formula; space group; case; method; phonon frequency below which 90% of the heat is carried [cm-1]
CuKAsO4; Cmce; at 300 K; ML-r2SCAN; 227
Ga3Al2Sc3O12; Cm; at 300 K; ML-r2SCAN; 202